Surrogate-model predictions

surrogate HSE06 predicts that a defect pair of a nitrogen substitutional on silicon and a zinc substitutional on silicon in 4H-carborundum has a binding energy (isolated defects minus complex) for N_{Si}^{+} + Zn_{Si}^{2-} → (N_{Si}-Zn_{Si})^{-} of 1.48 eV.